Estimates for ideal, clean interfaces

ML-predicted r²SCAN+rVV10 predicts that arsenic(0001) [R3̄m] on top of GST(0001) [P3̄m1] (remark: this method failed a lab check: work of separation) has a work of separation W_sep of 0.28 J m⁻². ML-predicted r²SCAN+rVV10 predicts that Fm-3m RbF(100) on Imma Zn2SnO4(001) [spinel (100)] has a work of separation W_sep of 0.74 J m⁻². ML-predicted r²SCAN+rVV10 predicts that Fm-3m Pt(111) on Pmn21 AgCu2PS4(010) (remark: this method failed a lab check: work of separation) has a work of separation W_sep of 1.53 J m⁻². ML-predicted r²SCAN+rVV10 predicts that iridium oxide (110) [P4₂/mnm] on top of Nb₅B₆(010) [Cmmm] has a work of separation W_sep of 5.1 J m⁻². ML-predicted r²SCAN+rVV10 predicts that calcium magnesium nitride (101̄1) [P3̄m1] on top of scandium vanadate (101) [I4₁/amd] has a work of separation W_sep of 1.29 J m⁻². ML-predicted r²SCAN+rVV10 predicts that iron(100) [Im3̄m] on top of potassium niobate (100) [Amm2] (remark: this method failed a lab check: work of separation) has a work of separation W_sep of 0.04 J m⁻². ML-predicted r²SCAN+rVV10 predicts that NbAu₂(112̄0) [P6/mmm] on top of ZrPtGe(001) [Pnma] has a work of separation W_sep of 3.29 J m⁻². ML-predicted r²SCAN+rVV10 gives P-3m1 SiTe2(0001) on C2/m TaAs2(20-1) a work of separation W_sep of 0.79 J m⁻². ML-predicted r²SCAN+rVV10 predicts that aluminum(110) [Fm3̄m] on top of CaIn₂P₂(101̄0) [P6₃/mmc] (remark: this method failed a lab check: work of separation) has a work of separation W_sep of 0.74 J m⁻². ML-predicted r²SCAN+rVV10 gives SrSn(001) [Cmcm] on top of Ti₂Se(010) [Pnnm] a work of separation W_sep of 1.7 J m⁻². ML-predicted r²SCAN+rVV10 gives calcium(001) on top of dititanium nitride (110) (anti-rutile structure) (remark: this method has passed no lab check, and failed one on pairs that react) a work of separation W_sep of 1.83 J m⁻². ML-predicted r²SCAN+rVV10 gives gallium antimonide (100) [F4̄3m] on top of magnesium germanium arsenide (001) [I4̄2d] a work of separation W_sep of 2.48 J m⁻².